PtSmF7 (P-1), (03-1)-oriented surface | ML-r2SCAN meta-GGA (remark: 4f levels left out) | ionisation energy: 8.24 eV